{"compound": "AuScSe3", "space_group": "No. 65", "method": "ML-r2SCAN", "remark": "without LO-TO splitting", "highest zone-center phonon [cm⁻¹]": 265}
{"compound": "PbCe2Br2", "space_group": "No. 164", "method": "ML-HSEsol", "remark": "without LO-TO splitting", "highest zone-center phonon [cm⁻¹]": 150}
{"compound": "Rb2ThCl6", "space_group": "No. 12", "method": "ML-r2SCAN+U+rVV10", "remark": "without LO-TO splitting", "highest zone-center phonon [cm⁻¹]": 297}
{"compound": "Cs6Rb2HgPb3F16", "space_group": "No. 43", "method": "ML-r2SCAN", "remark": "without LO-TO splitting", "highest zone-center phonon [cm⁻¹]": 400}
{"compound": "BaGeAs8O12I6", "space_group": "No. 10", "method": "ML-HSE06", "remark": "without LO-TO splitting", "highest zone-center phonon [cm⁻¹]": 884}
{"compound": "Na10Li7B3Ir2O17", "space_group": "No. 3", "method": "ML-r2SCAN", "remark": "without LO-TO splitting", "highest zone-center phonon [cm⁻¹]": 1227}
{"compound": "Ba3FeCrO7", "space_group": "No. 107", "method": "ML-r2SCAN+U", "remark": "without LO-TO splitting", "highest zone-center phonon [cm⁻¹]": 666}
{"compound": "In2CrO5", "space_group": "No. 62", "method": "ML-r2SCAN+U", "remark": "without LO-TO splitting", "highest zone-center phonon [cm⁻¹]": 765}
{"compound": "SrNiF5", "space_group": "P-1", "method": "ML-r2SCAN+U", "remark": "without LO-TO splitting", "highest zone-center phonon [cm⁻¹]": 633}
{"compound": "BaPdTe", "space_group": "I41md", "method": "ML-r2SCAN+rVV10", "remark": "without LO-TO splitting", "highest zone-center phonon [cm⁻¹]": 158}
{"compound": "TaC2", "space_group": "No. 191", "method": "ML-r2SCAN", "remark": "without LO-TO splitting", "highest zone-center phonon [cm⁻¹]": 1010}
{"compound": "Rb4Si5O12", "space_group": "No. 81", "method": "ML-r2SCANh", "remark": "without LO-TO splitting", "highest zone-center phonon [cm⁻¹]": 1160}
{"compound": "LiAs3O8", "space_group": "P21/c", "method": "ML-r2SCAN", "remark": "without LO-TO splitting", "highest zone-center phonon [cm⁻¹]": 913}
{"compound": "Cs4SBr2", "space_group": "No. 141", "method": "ML-r2SCAN+rVV10", "remark": "without LO-TO splitting", "highest zone-center phonon [cm⁻¹]": 175}
{"compound": "MgFe2As2O7", "space_group": "R32", "method": "ML-r2SCAN", "remark": "without LO-TO splitting", "highest zone-center phonon [cm⁻¹]": 891}
{"compound": "Cd2SnS4", "space_group": "Pbam", "method": "ML-r2SCANh", "remark": "without LO-TO splitting", "highest zone-center phonon [cm⁻¹]": 326}